* Au₃Ru₂ in Cmcm: ML-DFT-r2SCAN magnitude of the spin polarisation P at the Fermi energy 1.0 %